- C3H12B5NO10 (space group P-1), (110) surface, from the bulk band edges: ML-DFT-HSE06 ionization potential 8.00 eV
- Al0.1875Ga0.8125As/Al0.9375Ga0.0625As0.9375Sb0.0625 on AlAs0.9375P0.0625(001): ML-HSE06 with spin–orbit coupling (remark: this method failed a lab check) electron barrier from the first layer into the second -0.03 eV
- Ag2Al12Ba3MnPd (space group P4mm): ML-DFT-r2SCAN predicted band gap 0.00 eV
- (SnO2)0.58(SiO2)0.383(In2O3)0.036 glass: ML-r²SCAN with HSE06's shift (remark: a learned potential made the glass; this method failed a lab check) predicted Tauc gap 3.12 eV
- diplatinum silicide (100) with a copper(001) overlayer: ML-r²SCAN+rVV10 (remark: this method failed a lab check) work of separation 3.22 J/m²
- NiSb on SiGe(110): ML-DFT-r2SCAN interface energy 0.69 J/m²
- AgPSr (space group P-31m), neutral Ag monovacancy (VAg), silver-rich environment: ML-DFT-r2SCAN formation energy 0.21 eV
- Co10Li2Pt2RhY12 (space group Pmmm), (112) surface: ML-r²SCAN+rVV10 work function 3.34 eV
- Ia-3 Y2O3(110) on P3121 GaPO4(0001), fit 2: ML-r²SCAN+rVV10 with HSE06 band edges valence offset (film less substrate) 1.10 eV
- AsMnTi (space group Pnma): ML-DFT-r2SCAN bulk modulus 127 GPa
- Ag2PtS4Sn (space group I-4): ML-DFT-HSE06 predicted band gap 0.49 eV
- Sr2Pd5Sn3 (space group Ibam), (010) surface: an ML model of the study of adsorption in HSE06 (starting from r²SCAN's structures) adsorption energy of CO by HSE06 -1.15 eV
- Cd3PI2Cl (space group P63/m): ML-r²SCAN+rVV10 electron effective mass 0.229 m_e
- CaMoO3 (space group Pnma), (101) surface: ML-r²SCAN+rVV10 surface energy 1.60 J/m2
- AlNaS (space group R-3m): ML-HSE06 with spin-orbit coupling predicted band gap 0.34 eV
- Ge42Te28Se30 glass (at.%): ML-r²SCAN+rVV10 (remark: a learned potential made the glass) density 5.00 g/cm³